Neural-network predictions for real and hypothetical materials (not simulated directly):

Y3AlS6 (Cmc21)
functional: ML-r²SCAN+rVV10 and r²SCAN
largest longitudinal open-circuit electric field per unit uniaxial stress: 11 mV m/N

MgSrBaSb$_2$ (Cmc2$_1$, orthorhombic)
functional: ML-r²SCAN+rVV10 and r²SCAN
largest longitudinal open-circuit electric field per unit uniaxial stress: 177 mV m/N

Y$_6$TiO$_{16}$P$_2$ (C2, monoclinic)
functional: ML-DFT-r2SCAN
largest longitudinal open-circuit electric field per unit uniaxial stress: 80 mV m/N

SnCdSm$_3$NaS$_9$ (Pmm2, orthorhombic)
functional: ML-DFT-r2SCAN
largest longitudinal open-circuit electric field per unit uniaxial stress: 64 mV m/N